Learned estimates of DFT results for materials that may not exist.

[ML-r2SCAN] HfSiO4 covered by Al3Fe (remark: a learned potential made the glass): unrelaxed work of separation = 1.06 J/m²
[ML-r2SCAN] ZrO2 covered by Pt3Ru (remark: a learned potential made the glass): unrelaxed work of separation = 1.67 J/m²
[ML-r2SCAN] crystalline MoNb on amorphous Al2O3 (remark: a learned potential made the glass): unrelaxed work of separation = 2.50 J/m²
[ML-r2SCAN] crystalline Cr3Pt on amorphous ZrO2 (remark: a learned potential made the glass): unrelaxed work of separation = 3.12 J/m²